All results below come from a machine-learned surrogate that estimates what the named method would give; none is a calculation or measurement. Some random noise has been added.

Property: bulk-to-interface segregation energy; system: substitutional Be at an interface site in the ScNi/Si(001) stack (remark: an idealized interface); surrogate r2SCAN value: about -2.06 eV.
With exchange and correlation described by surrogate r2SCAN, the work of separation (relaxed, with the impurity staying on whichever surface gives the lower energy) for Rh(001)/PdCoO2(01-12) (delafossite structure) with 8.1 atoms/nm² of S between film and substrate (remark: not checked against measurements) is about 0.3 J/m2.
Applied to an extra Zn atom between lattice sites where Co meets Ge(110) (remark: an idealized interface), surrogate r2SCAN gives the segregation energy (best interface site versus semiconductor bulk, negative values favour pile-up) as -2.9 eV.
The table lists the surrogate HSE06 defect-pair binding energy (all species neutral, positive for attraction) for a single Sb atom replacing O and the Cu_Ge substitutional defect on neighbouring sites in GeO2 (P3121) as 4.3 eV.
For reference, the surrogate HSE06 incremental interstitial binding energy for one vanadium atom in an interstitial position trapped by a vacancy whose nearest neighbours include three Ga in Si (Fd-3m) (remark: all defects neutral) is 1.8 eV.
The surrogate r2SCAN value of the best-site segregation energy for Cr at an interstitial site sitting between the Pt2Sn3 film and the Si(001) surface (remark: an idealized interface) is about -1.00 eV.
The surrogate r2SCAN+rVV10 value of the relaxed interfacial work of separation for TiN(001) bonded to CoSi(001) (FeSi structure) with 5.2 atoms of B per square nanometre in between (remark: this method has passed no lab check, and failed one on pairs that react) is 2.5 J/m2.
Note on the nearest-neighbour pair of the Al interstitial and a single C atom replacing S in zinc-blende ZnS: neutral-pair binding energy (positive when the pair is more stable than its separate neutral parts) with surrogate HSE06 is 5.96 eV.
Method: surrogate HSE06; property: pair binding strength (energy by which the neutral pair lies below its separate neutral constituents); structure: bixbyite In2O3 with a single Hf interstitial sitting right next to the C interstitial; value: 0.8 eV.
For the first-neighbour pair formed by the O interstitial and Sn on the Si sublattice in silicon, we find the surrogate HSE06 pair dissociation energy (energy needed to split the neutral pair into isolated neutral defects) to be 0.26 eV.
Within the surrogate HSE06 approximation, the association energy (energy released on pairing, with all species neutral) for Zn at an interstitial site adjacent to substitutional Ag on the Si site in Si takes the value 1.9 eV.
Next is Hf on the Ge sublattice immediately neighbouring a vacant Ge site in Ge, where surrogate HSE06 puts the pair dissociation energy (energy needed to split the neutral pair into isolated neutral defects) at 2.5 eV.
Going by surrogate r2SCAN+rVV10, the work of separation (relaxed separated slabs minus the joined interface, per unit area, with the impurity on its preferred side) for a film of Ni(001) on HfO2(001) (baddeleyite structure) with Cl at a dose of 1.1e15 cm^-2 at the interface (remark: this method failed a lab check: a work of adhesion's change between two substrates) should be 0.7 J/m2.
When an extra Cu atom between lattice sites as a nearest neighbour of the N_Se substitutional defect in bulk 2H-WSe2 is treated with surrogate HSE06, the pair dissociation energy (energy needed to split the neutral pair into isolated neutral defects) is 1.8 eV.
With the surrogate r2SCAN functional, the segregation energy (best interface site versus semiconductor bulk, negative values favour pile-up) for P substituting for Si in the interfacial region of V3Ge/Si(001) (remark: an idealized interface) works out to -0.9 eV.
In the surrogate HSE06 description of a vacant site bordered by one Bi and three N in substitutional positions in Si, the vacancy-dopant cluster binding energy (amount by which the neutral cluster lies below all its isolated neutral parts) is 9.7 eV.
The value we adopt for the surrogate r2SCAN+rVV10 relaxed separation work (lower of the values for leaving the impurity on the film or on the substrate) of an overlayer of Cr(110) on Ta2C(01-12) (anti-CdI2 structure) with 5.9e14 atoms/cm² of S at the buried interface (remark: this method has passed no lab check, and failed one on pairs that react) is 1.7 J/m².
